Output of a DFT surrogate for real and hypothetical materials (not simulated directly).

At the ML-r2SCAN level, Na2HgF6 (Pnnm) shows a predicted E$_g$ of 1.13 eV.